# Output of a DFT surrogate (not first-principles results)

rhombohedral HfIn2MgO6 (R3, #146), temperature: 300 / ML-DFT-r2SCAN / mean lattice thermal conductivity with one isotope of each element at 300 K by the Boltzmann equation in r2SCAN: 9.0 W/(m K)
monoclinic La2BGaO6 (P2_1/c, #14), temperature: 300 / ML-DFT-r2SCAN / mean lattice thermal conductivity with one isotope of each element at 300 K by the Boltzmann equation in r2SCAN: 3.9 W/(m K)